Surrogate-model predictions for materials that may not exist (not calculations).

## Ti3Cr3Si5 [C2/m]
ML-DFT (r2SCAN) results
plasma frequency: 1.60 eV

## Ba2GdTaO6 [C2/m]
ML-G0W0 with spin-orbit coupling results
estimated bandgap: 5.47 eV

## HfO2 [Pca21], Zr on Hf's site
ML-PBE0 results
remark: further charges may be stable
(0/-) CTL above the VBM: 5.99 eV

## LaIn3O6 [P212121]
ML-DFT (r2SCAN) results
estimated bandgap: 2.23 eV

## La5Au2Ga2 [Cmce]
ML-DFT (r2SCAN) results
estimated bandgap: 0.00 eV

## Fr3KPd4F12 [P-1]
ML-r²SCAN+rVV10 results
mh*: 7.7 m_e

## I4/mcm Mo2B(001) on R-3m Bi2Te2Se(0001)
ML-r²SCAN+rVV10 with HSE06 band edges results
remark: this method failed a lab check
ΦBn: -0.73 eV

## RuAl(110) in contact with BeAl2O4(100)
ML-r²SCAN+rVV10 with HSE06 band edges results
ΦBn: 5.03 eV

## VMnCAs [P-3m1], (11-20) surface
ML-DFT (PBEsol) results
specific surface energy: 1.75 J/m^2

## Sb(0001) in contact with polar orthorhombic hafnia-structured ZrO2(210)
ML-r²SCAN+rVV10 results
remark: this method failed a lab check
interfacial cleavage energy: 0.47 J/m^2

## RbAlAs2S5 [P1], neutral As vacancy defect (Vac_As), As-rich chemical potentials
ML-r²SCAN+rVV10 results
defect formation energy: 1.71 eV

## Cs2PaF7 [C2/c], (10-1) surface, from the bulk band edges
ML-hybrid DFT (HSE06) results
IP: 9.00 eV